Values estimated by a neural network for known or invented materials.

ML-r²SCAN run on amorphous Co42P47Mg11 (remark: a learned potential made the glass) finished: formation energy = -0.35 eV/atom
ML-r2SCAN+rVV10 run on non-crystalline lanthanum-arsenic-phosphorus-selenium (8 at.% La, 9 at.% As, 8 at.% P and 75 at.% Se) (remark: a learned potential made the glass) finished: formation energy = -0.21 eV/atom
ML-r2SCAN+rVV10 run on non-crystalline strontium-antimony-tellurium-sulfur (11 at.% Sr, 5 at.% Sb, 54 at.% Te and 30 at.% S) (remark: a learned potential made the glass) finished: formation energy = -0.22 eV/atom
ML-r²SCAN run on amorphous Fe43Ir50Zr7 (remark: a learned potential made the glass) finished: formation energy = -0.08 eV/atom
ML-r2SCAN+rVV10 run on amorphous Y52Si42B6 oxynitride with 35% N (remark: a learned potential made the glass) finished: formation energy = -2.74 eV/atom
ML-r2SCAN+rVV10 run on amorphous Sn55Nb34Mg11 oxide (remark: a learned potential made the glass) finished: formation energy = -2.26 eV/atom
ML-r2SCAN+rVV10 run on non-crystalline (Ti0.86Si0.14)O2 (remark: a learned potential made the glass) finished: formation energy = -3.24 eV/atom
ML-r2SCAN+rVV10 run on non-crystalline SiC2.111N0.593 (density 2.909 g/cm³) (remark: a learned potential made the glass) finished: formation energy = 0.10 eV/atom
ML-r2SCAN+rVV10 run on amorphous Si50Ge39Lu11 oxide (remark: a learned potential made the glass) finished: formation energy = -2.54 eV/atom
ML-r2SCAN+rVV10 run on amorphous Si83Rb17 oxide (remark: a learned potential made the glass) finished: formation energy = -2.94 eV/atom
ML-r2SCAN+rVV10 run on non-crystalline gallium-tellurium-selenium (21 at.% Ga, 10 at.% Te and 69 at.% Se) (remark: a learned potential made the glass) finished: formation energy = -0.25 eV/atom
ML-r²SCAN run on amorphous Co64N10B26 (remark: a learned potential made the glass) finished: formation energy = 0.03 eV/atom
ML-r2SCAN+rVV10 run on non-crystalline B/P-doped Sc2O3 (7 cation % B and 6 cation % P) (remark: a learned potential made the glass) finished: formation energy = -3.63 eV/atom
ML-r2SCAN+rVV10 run on non-crystalline Ta-Si-O (cation ratio Ta:Si = 57:43) (remark: a learned potential made the glass) finished: formation energy = -2.99 eV/atom
ML-r2SCAN+rVV10 run on non-crystalline zirconium-arsenic-tellurium-selenium (7 at.% Zr, 13 at.% As, 55 at.% Te and 25 at.% Se) (remark: a learned potential made the glass) finished: formation energy = -0.06 eV/atom
ML-r2SCAN+rVV10 run on non-crystalline Ba30Hf15.4O42N12.6 (remark: a learned potential made the glass) finished: formation energy = -2.80 eV/atom
ML-r2SCAN+rVV10 run on non-crystalline Si28.1Li8.9Al7.6O22.2N33.2 (remark: a learned potential made the glass) finished: formation energy = -1.81 eV/atom
ML-r2SCAN+rVV10 run on amorphous Ni65Ga28Lu7 oxide (remark: a learned potential made the glass) finished: formation energy = -1.87 eV/atom
ML-r2SCAN+rVV10 run on amorphous Ir77Te14Bi9 oxide (remark: a learned potential made the glass) finished: formation energy = -1.24 eV/atom
ML-r2SCAN+rVV10 run on amorphous Ge35Sb11Te54 (remark: a learned potential made the glass) finished: formation energy = 0.05 eV/atom
ML-r²SCAN run on amorphous iron-chromium-titanium-boron (65 at.% Fe, 11 at.% Cr, 7 at.% Ti and 17 at.% B) (remark: a learned potential made the glass) finished: formation energy = 0.07 eV/atom
ML-r2SCAN+rVV10 run on non-crystalline Hf-Zr-Y-O (cation ratio Hf:Zr:Y = 66:24:10) (remark: a learned potential made the glass) finished: formation energy = -3.74 eV/atom
ML-r2SCAN+rVV10 run on non-crystalline Al-Si-Zr-O (cation ratio Al:Si:Zr = 55:29:16) (remark: a learned potential made the glass) finished: formation energy = -3.19 eV/atom
ML-r2SCAN+rVV10 run on non-crystalline germanium-tellurium-selenium (50 at.% Ge, 46 at.% Te and 4 at.% Se) (remark: a learned potential made the glass) finished: formation energy = 0.06 eV/atom